Values estimated by a neural network for possibly hypothetical materials (not simulated directly)

At the ML-r2SCAN+rVV10 and PBEsol+U level, RaCa2I4Cl2 [Pmmm] shows a clamped-ion dielectric permittivity ε(∞) of 3.65.

According to ML-r2SCAN+rVV10, Sr$_{2}$CaWO$_{6}$(112) [P2$_{1}$/c, no. 14] has a specific surface energy of 1.31 J/m².

At the ML-r²SCAN level, Cd$_{2}$GaBrClOF$_{3}$ [P1, no. 1] shows a hole mass of 3.18 m_0.

According to ML-r²SCAN, RaCu [P6$_{3}$/mmc, no. 194] has a resistivity ρ at 300 K of 34.0 μΩ cm.